Machine-learning estimates, not calculations

[ML-HSE06] β-Si3N4, first-neighbour pair formed by As substituting for Si and substitutional Al on the Si site: binding energy (positive if they attract) (between neutral defects) = 4.13 eV
[ML-estimated HSE06] bixbyite In2O3, C_O-P_In pair: pair binding energy for a Fermi level at mid-gap = -0.18 eV
[estimated HSE06] anatase TiO2, interstitial F atom paired with As on the Ti sublattice at nearest-neighbour distance: binding energy (positive if they attract) (As_Ti(+1) + F_i(+1) → As_Ti–F_i(+2)) = 0.05 eV
[surrogate HSE06] zinc-blende ZnSe [F-43m], Al_Zn substitution next to scandium substituting for zinc: fixed-charge binding energy (q = +2) = -0.28 eV
[surrogate HSE06] wurtzite AlN [P63mc], empty N lattice site directly beside Nb on the Al sublattice: binding energy (positive if they attract) (Nb_Al(+2) + v_N(+2) → Nb_Al–v_N(+4)) = -1.56 eV
[ML-estimated HSE06] o-HfO2 [Pca21], H interstitial immediately neighbouring a single Na atom replacing Hf: defect-pair binding energy for Na_Hf(0) + H_i(+1) → Na_Hf–H_i(+1) = 0.58 eV
[surrogate HSE06] sphalerite-type CdTe, F in place of one Te atom next to La replacing a Cd atom: binding energy, neutral complex from neutral partners = 1.1 eV
[estimated HSE06] Hf0.5Zr0.5O2 in hafnia's polar orthorhombic form, with Hf and Zr in alternate (001) planes, Mg at a Zr site paired with the O vacancy: binding energy for E_F pinned at the host's own trapped hole's level = 0.93 eV
[surrogate HSE06] rutile GeO2, Sr on the Ge site next to a Ti_Ge substitution: equilibrium binding energy at the conduction band's bottom = 0.19 eV
[ML-estimated HSE06] hexagonal La2O3, F_O-Be_i pair: pair binding energy (F_O(-1) + Be_i(0) → F_O–Be_i(-1)) = 0.41 eV
[estimated HSE06] CuAu-I ordered InGaAs2 [P-4m2], nearest-neighbor pair of Y in place of one Ga atom and Sc substituting for Ga, an ordered alloy: binding energy at E_F = mid-gap = -0.03 eV
[ML-predicted HSE06] α-SnO, Zn on Sn's site next to interstitial Mn: binding energy with pair and constituents neutral = 2.04 eV